# A fitted model's guesses for known or invented materials

[ML-r2SCAN+rVV10] monolayer arsenene on Ni(111): rigid work of separation = 1.70 J/m²
[ML-r2SCAN+rVV10] MoSSe monolayer (Se side down) supported on Tl(0001): rigid work of separation = 0.46 J/m²